Properties predicted by machine learning for known or invented materials (not first-principles results).

Formula; Symmetry; Case; Functional; Remark; Result
Y6ScIn5; Immm; -; ML-r2SCAN meta-GGA; -; ΔEf -0.5 eV atom⁻¹
iridium; Fm-3m, cubic; isolated As solute atom; ML-r2SCAN meta-GGA; -; ΔH_sol (elemental solute reference) 1.6 eV
CsNa3N4O12; R32, rhombohedral; -; ML-r2SCAN meta-GGA; -; conduction-band effective mass 3 m_0
cobalt; Pm-3n, cubic; isolated Rh solute atom; ML-r2SCAN meta-GGA; -; ΔH_sol (elemental solute reference) 0.1 eV
Ga0.05As0.25Se0.7 glass; -; -; ML-HSE06 hybrid DFT; a learned potential made the glass; predicted energy gap excluding band tails 2.1 eV
Cr3Br5F; Cmmm, orthorhombic; -; ML-r²SCAN+U+rVV10; -; effective mass of a hole (m*h) 5 m_0
Cmc21 K2Se3(110) on I41/amd TiO2(101); -; -; ML-r²SCAN+rVV10 with HSE06 band edges; -; valence band offset Ev(K2Se3) − Ev(TiO2) 2.7 eV
Mn(NH3)2C2O4; C2/c, monoclinic; -; ML-r²SCAN+U+rVV10; without LO-TO splitting; highest phonon wavenumber at q = 0 (without LO–TO splitting) 3496 cm^-1
Ag5Cu5Sb3O16; P-31m, trigonal; -; ML-HSE06 hybrid DFT; -; predicted band-gap energy 0.0 eV
NiAl(110) on SnO2(100) (rutile structure); -; -; ML-r²SCAN+rVV10; this method failed a lab check; separation work 2.1 J/m^2
MgPd4Ga3; R3; neutral Mg vacancy, Mg-rich; ML-r2SCAN meta-GGA; -; E_f 1.9 eV
VRb3O2S2; Fmm2, orthorhombic; rubidium vacancy hopping, ion charge: 2, path: the easiest; ML-HSE06 on a learned potential's paths; -; diffusion energy barrier 0.4 eV
NaTaO3 (010) (orthorhombic perovskite type) with a W (110) overlayer; -; -; ML-r²SCAN+rVV10 with HSE06 band edges; -; electron barrier height 0.1 eV
Si (110) covered by Nb2AlC, with interfacial Zr; -; -; ML-r2SCAN meta-GGA; -; areal energy density of the interface 0.0 J/m^2
Y2Ti2Si4Ir2Pt5; P-62m; -; ML-r2SCAN meta-GGA; -; shear elastic modulus 86 GPa
Sc3Au2Ni; P4/mmm, tetragonal; -; ML-r2SCAN meta-GGA; -; shear elastic modulus 42 GPa
TeSe2; C2; (100) surface; ML-r²SCAN+D4; -; surface energy 0.2 J/m^2
Ag4SF2; P2_1/m, monoclinic; -; ML-r²SCAN, from the Fermi surface; -; average unscreened plasma frequency 1.0 eV
BaTiO3 (100) [P4mm] contacted by NiGe (101) [Pnma]; -; -; ML-r²SCAN+rVV10 with HSE06 band edges; this method failed a lab check; electron barrier height 0.2 eV
Ni3(TaO4)2; Cmce; (131) surface; ML-r2SCAN meta-GGA; -; ionization energy 6.4 eV
VBaBiCaO6(122) surface; Ama2, orthorhombic; -; ML-r2SCAN meta-GGA; -; surface energy 0.6 J/m^2
C14H10HgN6S2; C2/c, monoclinic; -; ML-r²SCAN+rVV10; -; conduction-band effective mass 4 m_0
GeLaOxNy glass (Ge:La = 72:28, O:N = 58:42); -; -; ML-r²SCAN+rVV10; a learned potential made the glass; gravimetric density 5.3 g/cm3
LuLiNH; P4/nmm, tetragonal; -; ML-r2SCAN meta-GGA; -; conduction-band effective mass 0.4 m_0
ErIrO5; C2221; -; ML-PBE0; without LO-TO splitting; highest phonon wavenumber at q = 0 (without LO–TO splitting) 865 cm^-1
Cr0.22W0.05O0.73 glass; -; -; ML-r2SCAN meta-GGA; a learned potential made the glass; gravimetric density 4.6 g/cm3
Ti9V3Ge3RhSe12; P2_1/m, monoclinic; -; ML-r2SCAN meta-GGA; -; ΔEf -1.1 eV atom⁻¹
InLaBa2S5; Cmc2_1, orthorhombic; -; ML-HSE06 hybrid DFT; -; clamped-ion dielectric permittivity ε(∞) 5.2
K2CrP2S7; C2/m; -; ML-HSEsol; -; static relative permittivity 7
AlZn7La2; P-4m2, tetragonal; -; ML-r2SCAN meta-GGA; -; free-carrier plasma frequency 4.8 eV
RhMo2(110) surface; I4/mmm, tetragonal; -; an ML model of the study of adsorption in HSE06+D4 (starting from r²SCAN's structures); -; CO adsorption energy (HSE06+D4) -2.4 eV
CdGeTe3; P6_222, hexagonal; -; ML-r2SCAN meta-GGA; -; shear elastic modulus 12 GPa